Approximate values from a learned model for known or invented materials (not first-principles results)

[an ML model of the study of adsorption in HSE06+D4 (starting from r2SCAN's structures)] Hf₂₂TiNb₇GeB₂₈ (R-3m), (10-11) slab: adsorption energy of HCOO by HSE06+D4 = -3.88 eV
[ML-HSE06] Ba₂CoTeO₆ (C2/m): estimated band gap = 3.51 eV
[ML-r2SCAN+U] YMnInO5 (P21/c), at 300 K: isotopically pure lattice thermal conductivity = 5.2 W/(m K)
[ML-r2SCAN+rVV10 with HSE06 band edges] Au(111)/Y₂O₃(110) interface: electron barrier = 3.31 eV
[ML-r2SCAN with hybrid band edges] amorphous Mg₀.₉P₀.₁O₁.₁₅/single-layer WS₂ gate stack (remark: a learned potential made the glass; this method failed a lab check): electron barrier = 2.90 eV
[ML-r2SCAN] CaTeSe₃ (Pnma), neutral Se vacancy (VSe), in the selenium-rich limit: formation energy = 0.84 eV
[ML-r2SCAN+rVV10] KRb₄Br₅ (C2/m): electron effective mass = 0.38 electron masses
[ML-r2SCAN with HSE06 band edges] BaPbTeO₅F₂ (P2₁/c), F vacancy (VF) (remark: further charges may be stable): transition level above valence band (+1/0) = 2.60 eV
[ML-r2SCAN] non-crystalline indium-silicon-tellurium (36 at.% In, 21 at.% Si and 43 at.% Te) (remark: a learned potential made the glass): static dielectric constant = 21.5
[ML-r2SCAN] Sr₄PtTi₃O₁₂ (P-1): electronic permittivity = 6.07
[ML-r2SCAN] InAg₆SbS₆ (Pmc2₁): bulk modulus = 45.5 GPa
[ML-r2SCAN] Li₈CdSb₂O₁₀ (P-1), (1-10) slab: ionization energy = 5.46 eV
[ML-r2SCAN] Zr₃Ta₂Sn₃Se₁₆ (Cm): formation energy = -0.96 eV per atom
[ML-r2SCAN+rVV10 with HSE06 band edges] Fm-3m TaN(100) on P4/nmm LiZnAs(001) (remark: this method failed a lab check): electron barrier = 0.45 eV
[ML-r2SCAN+rVV10] non-crystalline Si₃₂.₇B₂.₈O₅₄.₂N₁₀.₃ (remark: a learned potential made the glass): Young's modulus = 84 GPa
[ML-HSE06] Cu₃VS₄ (P-43m), F substitutional on S (F_S) (remark: further charges may be stable): transition level above valence band (+1/0) = 0.38 eV